# Output of a DFT surrogate for real and hypothetical materials

## C8H4F3N [No. 14], O substituting for F
ML-r²SCAN+rVV10 with HSE06 band edges results
remark: further charges may be stable
(0/-1) level relative to the valence band maximum: 2.0 eV